## Ag2Al2Se3S (No. 5), missing silver atom (v_Ag)
ML-HSE06 results
remark: further charges may be stable
ε(0/−) − Ev: 0.14 eV

## GaN(10-10) [P6_3mc] grown on BaAg2(011) [Imma]
ML-r2SCAN+rVV10 results
remark: this method failed a lab check
work of separation (WoS): 1.47 J m⁻²